Properties predicted by machine learning for materials that may not exist:

CuF12KRb2Tc in R3, No. 146 by ML-r²SCAN+rVV10 → bulk modulus B0 24.3 GPa
CsMo3NaO10 in Pnma, No. 62 by ML-r²SCAN+U → bulk modulus B0 34.7 GPa
AuNi2Sn in Pmmn, No. 59 by ML-r²SCAN → bulk modulus B0 161 GPa
GaSi7Zr4 in Imm2, No. 44 by ML-r²SCAN → bulk modulus B0 130 GPa